Machine-learning estimates, not calculations

tetragonal GeO₂(100) covered by ScB₂(101̄1) was studied in ML-r2SCAN+rVV10 (remark: this method failed a lab check: work of separation), where its work of interfacial separation equals 2.2 J m⁻².
Within ML-r2SCAN+rVV10, BAs(110) covered by ZnV₂O₆(001) is found to have a work of interfacial separation of 1.5 J m⁻².
P63/mmc Tc(10-10) on I4/mcm W5Si3(110) was studied in ML-r2SCAN+rVV10, where its work of interfacial separation equals 5 J m⁻².
Within ML-r2SCAN+rVV10, CuGaSe₂(101) covered by CoSi(110) (remark: this method failed a lab check: work of separation) is found to have a work of interfacial separation of 1.4 J m⁻².
Pm-3m HfIr3(100) on Fm-3m Pd(110) was studied in ML-r2SCAN+rVV10, where its work of interfacial separation equals 4.8 J m⁻².
K₂PtCl₆(100) covered by MgAu(100) was studied in ML-r2SCAN+rVV10 (remark: this method failed a lab check: work of separation), where its work of interfacial separation equals 0.5 J m⁻².
P-6m2 MoP(0001) on Cmcm Hf3AlN(001) was studied in ML-r2SCAN+rVV10, where its work of interfacial separation equals 4.7 J m⁻².
Within ML-r2SCAN+rVV10, Ru(0001) on top of cubic perovskite-structured KTaO₃(110) (remark: this method failed a lab check: a work of adhesion's change between two substrates) is found to have a work of separation (WoS) of 1.1 J m⁻².
Within ML-r2SCAN+rVV10, BaTe₂(112) covered by Ca₂GeO₄(100) is found to have a work of interfacial separation of 1 J m⁻².
Within ML-r2SCAN+rVV10, MoC(101̄0) covered by TaNi₃(001) is found to have a work of interfacial separation of 5 J m⁻².
TiAl₃(101) covered by Nb₅Te₄(110) was studied in ML-r2SCAN+rVV10, where its work of interfacial separation equals 1.6 J m⁻².
Sb₂Se₃(100) covered by YPt₃(110) was studied in ML-r2SCAN+rVV10 (remark: this method failed a lab check: work of separation), where its work of interfacial separation equals 1.8 J m⁻².
Within ML-r2SCAN+rVV10, P63/mmc Na3P(0001) on P63/mmc MoTe2(0001) is found to have a work of interfacial separation of 0.4 J m⁻².
ThP(100) covered by Tc(101̄0) was studied in ML-r2SCAN+rVV10, where its work of interfacial separation equals 2.9 J m⁻².
Within ML-r2SCAN+rVV10, HgCdO₂(111̄) covered by OsAs₂(010) is found to have a work of interfacial separation of 0.9 J m⁻².
Within ML-r2SCAN+rVV10, RuAl(110) on top of TiAl-terminated antiperovskite-structured Ti₃AlN(001) (remark: this method has passed no lab check, and failed one on pairs that react) is found to have a work of separation (WoS) of 4 J m⁻².
Within ML-r2SCAN+rVV10, ZnSnP₂(100) covered by Pt(100) (remark: this method failed a lab check: work of separation) is found to have a work of interfacial separation of 3.3 J m⁻².
LiGa(100) covered by LaMg₃(100) was studied in ML-r2SCAN+rVV10, where its work of interfacial separation equals 1.7 J m⁻².
TiW(100) [bcc (100)] covered by ScPd₃(100) was studied in ML-r2SCAN+rVV10, where its work of interfacial separation equals 4.2 J m⁻².
NbGa₃(101) covered by ZrTe₂(0001) was studied in ML-r2SCAN+rVV10, where its work of interfacial separation equals 1 J m⁻².
Within ML-r2SCAN+rVV10, R-3m PtCoO2(0001) on Im-3m Na(100) is found to have a work of interfacial separation of 3.6 J m⁻².
SrNb₂O₆(010) covered by GeSe(001) was studied in ML-r2SCAN+rVV10, where its work of interfacial separation equals 0.4 J m⁻².
Pt(001) on top of Mo-terminated rhombohedral MoB2-structured MoB₂(0001) was studied in ML-r2SCAN+rVV10 (remark: this method has passed no lab check, and failed one on pairs that react), where its work of separation (WoS) equals 5.9 J m⁻².
Within ML-r2SCAN+rVV10, RuGa₂(001) covered by TiC(100) (remark: this method failed a lab check: work of separation) is found to have a work of interfacial separation of 2.4 J m⁻².
Within ML-r2SCAN+rVV10, Ba₂MgWO₆(100) covered by Ba₂CaWO₆(110) is found to have a work of interfacial separation of 2.9 J m⁻².
Within ML-r2SCAN+rVV10, MoSe₂(0001) covered by Ag₃Sn(001) (remark: this method failed a lab check: work of separation) is found to have a work of interfacial separation of 0.5 J m⁻².
CaGa₄O₇(100) covered by Sr₂Ge(010) was studied in ML-r2SCAN+rVV10, where its work of interfacial separation equals 2.3 J m⁻².
Within ML-r2SCAN+rVV10, P63/mmc Sm(0001) on R-3m Pt2Te3(0001) is found to have a work of interfacial separation of 2 J m⁻².
Within ML-r2SCAN+rVV10, P213 CoSi(100) on Fd-3m PrMg2(111) is found to have a work of interfacial separation of 2.9 J m⁻².
SrHBr(001) covered by Cs(110) was studied in ML-r2SCAN+rVV10 (remark: this method failed a lab check: work of separation), where its work of interfacial separation equals 0.3 J m⁻².
Within ML-r2SCAN+rVV10, PdCu₃(110) covered by Ni₃P(110) is found to have a work of interfacial separation of 2.9 J m⁻².
SrCO₃(100) covered by CrO₂(100) was studied in ML-r2SCAN+rVV10 (remark: this method failed a lab check: work of separation), where its work of interfacial separation equals 1.1 J m⁻².